# Neural-network predictions for known or invented materials (not calculations)

Task: estimate the ML-r²SCAN+rVV10 result for Sc4ZnInHg4Sb6P2 (P-6).
Answer: free-carrier plasma frequency 2.67 eV

Task: estimate the ML-r²SCAN+U result for FrNiBaF5 (No. 74).
Answer: hole mass 4.9 m0